Surrogate-model predictions for materials that may not exist:

We ran ML-r2SCAN+rVV10 with HSE06 band edges on a SrTiO₃(100)/LaOS(110) junction, lattice match 2 and found that its valence band offset of SrTiO₃ with respect to LaOS is -2.58 eV.
When a BaZnF₄(010)/RuP₂(101) junction is calculated with ML-r2SCAN+rVV10 with HSE06 band edges, the valence band offset of BaZnF₄ with respect to RuP₂ is -4.26 eV.
When P-4m2 Si3Ge(112) [diamond structure (110)] on C2/c Bi2Se3O10(11-1) is calculated with ML-r2SCAN+rVV10 with HSE06 band edges, the valence band offset of Si₃Ge with respect to Bi₂Se₃O₁₀ is 3.23 eV.
When a BeO(112̄0)/B(112̄0) junction is calculated with ML-r2SCAN+rVV10 with HSE06 band edges, the valence band offset of BeO with respect to B is -5.74 eV.
We ran ML-r2SCAN+rVV10 with HSE06 band edges on a hexagonal MoTe₂(0001)/AlSb(111)A junction, lattice match 3 and found that its valence band offset of MoTe₂ with respect to AlSb is -0.51 eV.
We ran ML-r2SCAN+rVV10 with HSE06 band edges on a PbTe(100)/rhombohedral Al₂O₃(0001) junction and found that its valence band offset of PbTe with respect to Al₂O₃ is 2.78 eV.
When a PbSe(100)/RbSmS₂(0001) junction is calculated with ML-r2SCAN+rVV10 with HSE06 band edges (remark: 4f levels left out), the valence band offset of PbSe with respect to RbSmS₂ is -0.73 eV.
We ran ML-r2SCAN+rVV10 with HSE06 band edges on I-43d Bi4Ge3O12(110) on Pmc21 AlInN2(110) [wurtzite (10-10)], fit 2 and found that its valence band offset of Bi₄Ge₃O₁₂ with respect to AlInN₂ is -0.88 eV.
We ran ML-r2SCAN+rVV10 with HSE06 band edges on F-43m ZnSe(100) on I4/mmm Ca2ZnN2(001) and found that its valence band offset of ZnSe with respect to Ca₂ZnN₂ is -0.78 eV.
When a CuGaSe₂(110)/MgS(100) junction is calculated with ML-r2SCAN+rVV10 with HSE06 band edges, the valence band offset of CuGaSe₂ with respect to MgS is 1.54 eV.
When a SrCl₂(110)/MgTe₂O₅(001) junction is calculated with ML-r2SCAN+rVV10 with HSE06 band edges, the valence band offset of SrCl₂ with respect to MgTe₂O₅ is -1.85 eV.
When a RbAlF₄(001)/cubic CdS(100) junction is calculated with ML-r2SCAN+rVV10 with HSE06 band edges, the valence band offset of RbAlF₄ with respect to CdS is -3.04 eV.